Compound	Method	Remark	Formation energy per atom (E_form) [eV atom⁻¹]
amorphous Si37Al28B25Na10 oxide	ML-r²SCAN+rVV10	a learned potential made the glass	-2.88
amorphous (WO3)0.643(Al2O3)0.19(HfO2)0.167	ML-r²SCAN+rVV10	a learned potential made the glass	-2.64
amorphous Co77Al8W15	ML-r²SCAN	a learned potential made the glass	0.14
amorphous Ge6P10Te5S79	ML-r²SCAN+rVV10	a learned potential made the glass	-0.04
Ni77Ti18Nb5 glass	ML-r²SCAN	a learned potential made the glass	-0.20
amorphous Si63Co29Fe8 oxide	ML-r²SCAN+rVV10	a learned potential made the glass	-2.64
amorphous Zn0.7Al0.3O0.726N0.282	ML-r²SCAN+rVV10	a learned potential made the glass	-1.67
amorphous In25Te47S28	ML-r²SCAN+rVV10	a learned potential made the glass	-0.27